Q: What does ML-r²SCAN+U give for HgPd₄Ba₅O₁₄ (space group P2₁, no. 4)?
A: The hole mass is 10.4 m_e.

Q: What does ML-r²SCAN+U give for Cs2NaNiF6 (space group C2/m)?
A: The hole mass is 13.0 m_e.

Task: estimate the ML-r²SCAN+rVV10 result for NaF (space group Pmm2, no. 25).
Answer: hole mass 4.5 m_e

Q: What does ML-r²SCAN+rVV10 give for ordered Cs₀.₆₂₅Rb₀.₃₇₅Br (space group R3̄m, no. 166)?
A: The hole mass is 3.4 m_e.

Q: What does ML-r²SCAN give for NaMnC₃N₃ (space group R3̄, no. 148)?
A: The hole mass is 2.64 m_e.

Q: What does ML-r²SCAN+U give for AlCaAgF₆ (space group P3̄1c, no. 163)?
A: The hole mass is 9.3 m_e.

Q: What does ML-r²SCAN give for YK₂CsF₆ (space group C2/m, no. 12)?
A: The hole mass is 13.3 m_e.

Task: estimate the ML-r²SCAN+rVV10 result for ordered TeBr₀.₅I₀.₅ (space group C2/m, no. 12).
Answer: hole mass 0.59 m_e

Q: What does ML-HSE06 with spin-orbit coupling where it matters, averaged at 300 K give for Mn₂SrBr₆ (space group P3̄1m, no. 162) (carriers: holes)?
A: The mean hole mass in HSE06 is 3.4 mₑ.

Task: estimate the ML-r²SCAN+rVV10 result for C₁₄H₁₃SnO₃S (space group P1̄, no. 2).
Answer: hole mass 6.7 m_e

Task: estimate the ML-r²SCAN+U result for ordered Sr₀.₅Ca₃.₅Mn₃NiO₁₀ (space group P1, no. 1).
Answer: hole mass 1.43 m_e

Q: What does ML-r²SCAN give for ordered Sr₀.₅Ca₀.₅PoO₃ (space group Imm2, no. 44)?
A: The hole mass is 0.59 m_e.

Task: estimate the ML-r²SCAN+rVV10 result for C₁₈H₃₀O₂ (space group P1̄, no. 2).
Answer: hole mass 9.3 m_e

Q: What does ML-r²SCAN+U give for Mo₄Cu₂Sr₃O₁₆ (space group C2, no. 5)?
A: The hole mass is 9.1 m_e.

Task: estimate the ML-r²SCAN result for CeBeCuO₄ (space group Imma, no. 74).
Answer: hole mass 2.16 m_e

Task: estimate the ML-r²SCAN result for Al₃AuO₆ (space group P4/mmm, no. 123).
Answer: hole mass 1.52 m_e

Task: estimate the ML-r²SCAN result for HoP₅O₁₄ (space group C2/c, no. 15).
Answer: hole mass 11.0 m_e

Task: estimate the ML-r²SCAN+rVV10 result for Tl₆I₅Cl (space group C2/m, no. 12).
Answer: hole mass 0.41 m_e

Q: What does ML-r²SCAN+rVV10 give for RuClF₃ (space group P1̄, no. 2)?
A: The hole mass is 9.8 m_e.

Task: estimate the ML-r²SCAN result for Cu2WMoO8 (space group C2/m).
Answer: hole mass 2.96 m_e

Task: estimate the ML-r²SCAN, without spin-orbit coupling, averaged at 300 K, over all directions result for Sr3Ce3PuN8 (space group P-1).
Answer: mean hole mass 3.4 mₑ

Q: What does ML-r²SCAN give for AgGaSe₂S₆ (space group Pnma, no. 62)?
A: The hole mass is 1.95 m_e.

Task: estimate the ML-r²SCAN+rVV10 result for C₁₀K₁₆S₄O₅ (space group C2/c, no. 15).
Answer: hole mass 13.1 m_e

Task: estimate the ML-r²SCAN+rVV10 result for P₁₄H₁₂N₂O₂ (space group Pc, no. 7).
Answer: hole mass 2.35 m_e

Q: What does ML-r²SCAN+U+rVV10 give for TcPd(TaH3)4(C2O4)2·4H2O (space group I222)?
A: The hole mass is 13.5 m_e.

Task: estimate the ML-r²SCAN+rVV10 result for C5H4CaN2O5 (space group P21/c).
Answer: hole mass 8.6 m_e

Task: estimate the ML-r²SCAN+rVV10 result for C15H14Cl2 (space group P-1).
Answer: hole mass 6.7 m_e

Task: estimate the ML-r²SCAN+rVV10 result for C15H18Sn4S (space group P-1).
Answer: hole mass 5.0 m_e

Q: What does ML-r²SCAN+rVV10 give for Hg₃Co₆YPS₁₆ (space group Fmm2, no. 42)?
A: The hole mass is 3.3 m_e.

Q: What does ML-r²SCAN+U give for AlFeMnO₄ (space group P4₁22, no. 91)?
A: The hole mass is 3.04 m_e.

Q: What does ML-r²SCAN give for LiBeAlO3 (space group R3m)?
A: The hole mass is 2.27 m_e.

Task: estimate the ML-r²SCAN result for AlScMgO₄ (space group R3m, no. 160).
Answer: hole mass 2.92 m_e